Predictions of a model fitted to DFT for materials that may not exist (not simulated directly):

compound & space group & functional & result \\
\hline
tetragonal RhAl$_5$Te$_8$ & No. 111 & ML-r²SCAN+rVV10 & hole mass 1.37 m_e \\
orthorhombic Rb$_2$AuCl & No. 63 & ML-r²SCAN+rVV10 & hole mass 0.54 m_e \\
Cd4Cu2O7 & Cmce & ML-r²SCAN+U & hole mass 2.17 m_e \\
orthorhombic CsLiTe & No. 58 & ML-r²SCAN+rVV10 & hole mass 1.07 m_e \\
monoclinic C$_{12}$H$_8$N$_4$O$_{14}$Pr$_2$ & No. 15 & ML-r2SCAN & hole mass 11.2 m_e \\
Rb2S8U3Zn & R3m, no. 160 & ML-r²SCAN+rVV10 & hole mass 7.4 m_e \\
monoclinic NaMg$_2$GaTe$_4$ & No. 12 & ML-r²SCAN+rVV10 & hole mass 0.85 m_e \\
Ce2NI3 & C2/m & ML-r²SCAN+rVV10 & hole mass 17.0 m_e \\
TlMo2O2(PO4)(P2O7) & P-1 & ML-r²SCAN+U & hole mass 7.0 m_e \\
orthorhombic ScBr$_2$F & No. 71 & ML-r²SCAN+rVV10 & hole mass 1.06 m_e \\
triclinic C$_{12}$H$_{12}$N$_2$Te$_2$ & No. 2 & ML-r²SCAN+rVV10 & hole mass 2.43 m_e \\
LiNaCl4 & I-4 & ML-r²SCAN+rVV10 & hole mass 3.9 m_e \\
triclinic CaTiGe$_2$O$_6$ & No. 2 & ML-r2SCAN & hole mass 2.33 m_e \\
C15H11SbOTe2 & Cc & ML-r²SCAN+rVV10 & hole mass 4.7 m_e \\
CoMgO6Ti2 & C2/c, no. 15 & ML-r²SCAN+U & hole mass 13.7 m_e \\
Na3Cd2Cl7 & Cmc21 & ML-r²SCAN+rVV10 & hole mass 3.9 m_e \\
Si14H11NO3 & P21 & ML-r²SCAN+rVV10 & hole mass 1.97 m_e \\
Rb3TlTe2O8 & P-3m1 & ML-r2SCAN & hole mass 2.59 m_e \\
monoclinic Tl$_2$PaTe$_3$ & No. 12 & ML-r²SCAN+rVV10 & hole mass 15.5 m_e \\
monoclinic CdSeO$_3$ & No. 14 & ML-r2SCAN & hole mass 4.3 m_e \\
rhombohedral Pb$_2$AcPaS$_6$ & No. 146 & ML-r²SCAN+rVV10, averaged at 300 K & mean hole mass 1.58 mₑ \\
CaZr3CuSO10 & P-1 & ML-r2SCAN & hole mass 12.3 m_e \\
Bi2(SO4)3 & P2 & ML-r2SCAN & hole mass 5.2 m_e \\
monoclinic ordered SnSe$_{0.5}$S$_{0.5}$ & No. 11 & ML-r²SCAN+D4, without spin-orbit coupling, averaged at 300 K, over all directions & mean hole mass 0.41 mₑ \\